Learned estimates of DFT results (not first-principles results):

| Crystal | Space group | System | Method | Remark | Result |
|---|---|---|---|---|---|
| trivanadium silicide (100)/HoNiSb (100) interface | - | - | ML-r2SCAN+rVV10 with HSE06 band edges | this method failed a lab check; 4f levels left out | n-type Schottky barrier height 0.22 eV |
| Ta3B4(112) slab | Immm, no. 71 | - | ML-r²SCAN | - | electron work function 4.38 eV |
| Mg2PN3 | Cmc21, no. 36 | Ta_{Mg} | ML-DD-RSH-CAM | further charges may be stable | ε(-/0) − E_v 4.94 eV |
| amorphous 43.9Al2O3·18.7La2O3·37.4SiO2 | - | - | ML-r²SCAN | a learned potential made the glass | low-frequency dielectric constant 10.9 |
| Ga4Ag3Y3 | I-43d, no. 220 | Y_{Ag} | ML-HSE | further charges may be stable | ε(0/+) − E_v 0.59 eV |
| Zr2Fe2YLiN6 | Cm, no. 8 | - | ML-HSE | - | electronic contribution to the dielectric constant 8.1 |
| MoAgAsO6 | P-31c, no. 163 | - | ML-HSE | - | electronic contribution to the dielectric constant 5.46 |
| Ge2SiO6 | Pnma, no. 62 | - | ML-HSE | - | electronic contribution to the dielectric constant 3.36 |
| Rb3BrCl2 | P-3m1 | - | ML-r²SCAN | - | E_f -2.17 eV atom⁻¹ |
| Ga2LaP3 | Amm2, no. 38 | La/P site exchange, charge: 0 | ML-r²SCAN | - | defect formation energy E_form of a closely spaced antisite pair 3.89 eV |
| iron (110)/potassium chloride (001) (rock salt structure) | - | - | ML-r2SCAN+rVV10 | this method failed a lab check | work of separation 0.45 J/m2 |
| FeF3 (iron trifluoride) | Cmcm, no. 63 | - | ML-r²SCAN | - | static dielectric constant 7.6 |